These calculated values have been blurred a little, so none is exact

Formula, Space group, Case, Functional, Remark, Result
"Hf0.5Zr0.5O2 in hafnia's polar orthorhombic form, with Hf and Zr in alternate (001) planes", -, substitutional Sc on the Hf sublattice paired with Sc at a Hf site, approximate HSE06, -, "binding energy, neutral complex from neutral partners 0.74 eV"
C, Fd-3m, C_i-H_i complex, approximate HSE06, -, pair binding energy at total charge 0 3.82 eV
wurtzite AlN, P63mc, Si substituting for Al paired with a Zn_Al substitution, approximate HSE06, -, binding energy for all-neutral constituents 5.94 eV
monoclinic ZrO2, -, Ca_Zr-N_O pair, approximate HSE06, Ca_Zr–N_O(-1) has rearranged away from the named sites; the host may rearrange around Ca_Zr–N_O(-1), stabilization energy of the pair in Ca_Zr(-2) + N_O(+1) → Ca_Zr–N_O(-1) 1.06 eV